Machine-learning estimates, not calculations

With ML-HSE06 hybrid DFT, we obtain for Sr on Ga's site next to a vacancy of Ga in beta-Ga2O3 [C2/m] (remark: shallow levels aren't counted) a (1-/2-) double acceptor level below the conduction band of 1.97 eV. Calculations on Ga on Al's site next to Si on O's site in rhombohedral LaAlO3 [R-3c] with ML-predicted HSE06 hybrid DFT (remark: shallow levels aren't counted) yield a (2+/0) transition level below the conduction band of 2.76 eV. Calculations on Fe on Ga's site next to interstitial Na in wurtzite GaN [P63mc] with ML-estimated HSE06 hybrid DFT (remark: shallow levels aren't counted) yield a donor ionization energy (1+/0) of 1.16 eV.